At the ML-r2SCAN level, SrPtCu4 in P-6m2 shows a −Re(ε)/Im(ε) at a wavelength of 633 nm of 0.5.
At the ML-r2SCAN level, Hf6Co5 in I4/mmm shows a −Re(ε)/Im(ε) at a wavelength of 633 nm of 0.0.
According to ML-r2SCAN, Ba₂Mg₃Pd₄ in P6̄m2, No. 187 has a −Re(ε)/Im(ε) at a wavelength of 633 nm of 0.4.
At the ML-r2SCAN level, Sr12In3GaOs4 in Pmm2 shows a −Re(ε)/Im(ε) at a wavelength of 633 nm of 0.1.